Estimates from a network trained on simulations for materials that may not exist (not simulated directly)

## HfPdSn(110) [F-43m] on top of MoTe2(0001) [P63/mmc]
ML-r2SCAN+rVV10 with HSE06 band edges results
CBM of the film relative to the substrate: -0.08 eV

## KHoS2(0001) [R-3m] on top of CoF2(100) [P42/mnm], lattice match 3
ML-r2SCAN+rVV10 with HSE06 band edges results
remark: 4f levels left out
CBM of the film relative to the substrate: 1.84 eV

## P63mc AlN(11-20) on P-3m1 La2O3(01-11)
ML-r2SCAN+rVV10 with HSE06 band edges results
CBM of the film relative to the substrate: 1.11 eV

## Pm-3m KMgF3(100) on P4/nmm BiOF(001)
ML-r2SCAN+rVV10 with HSE06 band edges results
CBM of the film relative to the substrate: 4.11 eV

## F-43m AlP(110) on P2/c InTaO4(010)
ML-r2SCAN+rVV10 with HSE06 band edges results
CBM of the film relative to the substrate: -0.34 eV

## ZrS2(0001) [P-3m1] on top of SrTiO3(110) [Pm-3m]
ML-r2SCAN+rVV10 with HSE06 band edges results
CBM of the film relative to the substrate: -1.32 eV

## Zn2PN3(100) [Cmc21] on top of Ca2Nb2O7(110) [Fd-3m]
ML-r2SCAN+rVV10 with HSE06 band edges results
CBM of the film relative to the substrate: 1.76 eV

## Pnnm Bi2O2S(021) on P-4m2 HgCdTe2(100) [zincblende (110)]
ML-r2SCAN+rVV10 with HSE06 band edges results
CBM of the film relative to the substrate: -0.16 eV

## P-3m1 MgO2H2(0001) on Imma Zn2SnO4(001) [spinel (100)]
ML-r2SCAN+rVV10 with HSE06 band edges results
CBM of the film relative to the substrate: 2.55 eV

## PbF4(001) [I4/mmm] on top of Y6WO12(01-12) [R-3], lattice match 2
ML-r2SCAN+rVV10 with HSE06 band edges results
CBM of the film relative to the substrate: -3.21 eV

## LiZnP(110) [F-43m] on top of ScAlN2(110) [Pmc21] [wurtzite (10-10)], lattice match 3
ML-r2SCAN+rVV10 with HSE06 band edges results
CBM of the film relative to the substrate: -0.62 eV

## LaCuOS(102) [P4/nmm] on top of KAs(010) [P212121]
ML-r2SCAN+rVV10 with HSE06 band edges results
CBM of the film relative to the substrate: 0.56 eV

## Ag2BaSnSe4(010) [I222] on top of Cu2CdGeSe4(001) [I-42m]
ML-r2SCAN+rVV10 with HSE06 band edges results
CBM of the film relative to the substrate: 0.13 eV

## PbI2(0001) [P63mc] [4H polytype] on top of AlSb(111)A [F-43m], lattice match 3
ML-r2SCAN+rVV10 with HSE06 band edges results
CBM of the film relative to the substrate: -1.44 eV

## C2/m AlNbO4(001) on P-1 HfZrO4(001) [baddeleyite (001)], fit 2
ML-r2SCAN+rVV10 with HSE06 band edges results
CBM of the film relative to the substrate: -0.48 eV

## InSiTe3(0001) [P-31m] on top of BaTiO3(110) [P4mm]
ML-r2SCAN+rVV10 with HSE06 band edges results
CBM of the film relative to the substrate: -0.96 eV

## RuP2(101) [Pnnm] on top of ZnS(110) [F-43m]
ML-r2SCAN+rVV10 with HSE06 band edges results
CBM of the film relative to the substrate: -1.03 eV

## P-3m1 MgBe2N2(10-11) on P63/m Si3N4(11-20), fit 3
ML-r2SCAN+rVV10 with HSE06 band edges results
CBM of the film relative to the substrate: -0.10 eV

## SrTiN2(001) [P4/nmm] on top of Ag3PS4(100) [Pmn21]
ML-r2SCAN+rVV10 with HSE06 band edges results
CBM of the film relative to the substrate: 0.75 eV

## MgSe(100) [Fm-3m] on top of YVO4(110) [I41/amd]
ML-r2SCAN+rVV10 with HSE06 band edges results
CBM of the film relative to the substrate: 1.49 eV

## NaO(10-10) [P-62m] on top of Cs2O(10-14) [R-3m], lattice match 3
ML-r2SCAN+rVV10 with HSE06 band edges results
CBM of the film relative to the substrate: 0.44 eV

## SiC(111)B [F-43m] on top of Mg2GeO4(110) [Fd-3m]
ML-r2SCAN+rVV10 with HSE06 band edges results
CBM of the film relative to the substrate: -0.38 eV

## Pca21 HfO2(210) on Cmc21 SrBi2Ta2O9(100)
ML-r2SCAN+rVV10 with HSE06 band edges results
CBM of the film relative to the substrate: 2.22 eV

## Pnma ThS2(001) on I222 Ag2BaSnS4(001)
ML-r2SCAN+rVV10 with HSE06 band edges results
CBM of the film relative to the substrate: -0.20 eV